Machine-learning estimates for known or invented materials (not simulated directly).

Calculations on the (111) face of Ni3Sn in Fm-3m with an ML model of the study of adsorption in HSE06 (starting from r2SCAN's structures) yield an adsorption energy of CH3 by HSE06 of 0.5 eV. Calculations on Ba2FeCuGe2 in P-6m2 with ML-r2SCAN (remark: without LO-TO splitting) yield a top optical phonon of 221 cm-1. Calculations on RbNaCaBr2Cl2 in Pmc2_1 with ML-r2SCAN yield an electronic permittivity by r2SCAN of 2.6. With ML-HSE06, we obtain for the (010) face of NbMoO4 in Cmmm (from the bulk band edges) an ionization energy of 5.4 eV. Calculations on a CrW/hafnium oxide stack, with 7 O/nm² at the interface with ML-r2SCAN (remark: a learned potential made the glass; this method failed a lab check) yield an effective work function of 4.4 eV. Calculations on NiAl(110) on Al2SiO5(001) (andalusite structure) with ML-r2SCAN+rVV10 with HSE06 band edges yield an electron barrier of 3.4 eV. With ML-r2SCAN, we obtain for Mn3Rh in Pm-3m an estimated band gap of 0.0 eV. Calculations on In0.8125Ga0.1875As0.6875P0.3125/Cd0.125Mg0.875Se on Zn0.25Cd0.75Se(001) with ML-HSE06 + spin-orbit coupling (remark: this method failed a lab check) yield an electron barrier from the first layer into the second of 1.0 eV. Calculations on S-site Br (BrS) in IrS2 in Pnma with ML-r2SCAN with HSE06 band edges (remark: further charges may be stable) yield a transition level above valence band (+1/0) of 1.1 eV. With ML-r2SCAN, we obtain for SiGe(100) with a TaSn2 overlayer an interface energy of 0.9 J/m². Calculations on 1L-BiOBr contacted by lead(111) with ML-r2SCAN+rVV10 with HSE06 band edges (remark: this method failed a lab check) yield an electron barrier of -0.4 eV. With ML-HSE06 with spin-orbit coupling where it matters, averaged at 300 K, over all directions, we obtain for Ga2TeS2 in I4_1md a mean hole mass in HSE06 of 1.7 mₑ. With ML-r2SCAN+U, we obtain for Ho3Sc3TaNiO13 in C2/m (remark: 4f levels left out) an estimated band gap of 0.8 eV. With ML-r2SCAN, we obtain for the (10-17) face of RbTbS2 in R-3m (from the bulk band edges) (remark: 4f levels left out) an ionization energy of 4.6 eV. Calculations on a S vacancy defect (VS) in BTaSe3S in P-1 with ML-DD-RSH-CAM (remark: further charges may be stable) yield a transition level above valence band (+1/0) of 0.6 eV. With ML-r2SCAN+rVV10, we obtain for 1L-SnSe2 contacted by niobium disulfide a unrelaxed work of separation of 0.3 J/m². With ML-r2SCAN, we obtain for Ga4Si3N8 in P3m1 a static permittivity of 9. With ML-HSE06, we obtain for V on Ti's site in Ba3Ti2O7 in Fmm2 (remark: further charges may be stable) a transition level above valence band (+1/0) of 2.0 eV. Calculations on TbZnSn in P63/mmc with ML-r2SCAN yield a bulk modulus of 73 GPa. With ML-r2SCAN, we obtain for a-Sn–Hf–Ga–O (22.6 at.% Sn, 5.8 at.% Hf, 5.8 at.% Ga and 65.7 at.% O) (remark: a learned potential made the glass) a static dielectric constant of 15. With ML-r2SCAN, we obtain for Ca3La6Y2Zr3O22 in Pbcn (remark: without LO-TO splitting) a top optical phonon of 721 cm-1. Calculations on a S vacancy defect (VS) in Ba6Zr2Pb2S11O in P-1 with ML-DD-RSH-CAM (remark: further charges may be stable) yield a transition level above valence band (+1/0) of 2.4 eV. With an ML model of the study of a defect (r2SCAN+rVV10, against HSE06's band edges, with one trapped carrier's self-interaction removed), we obtain for S-site P (PS) in Mg18GeSe6S13 in R3 (remark: further charges may be stable) a defect's formation energy in mid-gap, under the growth that favours it of 1.1 eV. With ML-r2SCAN, we obtain for a dilute Ge impurity in Pd a heat of solution from its element of -1.4 eV.